orthorhombic LaZnMg3 (space group Cmcm) was studied in ML-r2SCAN, where its highest plasma frequency equals 4.4 eV.
Within ML-r2SCAN, orthorhombic Zr2CoPt (space group Amm2) is found to have an interband ε2 (5 eV) of 10.
Within ML-r2SCAN, Sr2Au3InAl4 (space group P-4m2) is found to have an elastic constant (C44) of 37 GPa.
monoclinic Y3Nb5Ga6Sn2Ir8 (space group C2/m) was studied in ML-r2SCAN, where its transverse sound speed equals 2.5 km/s.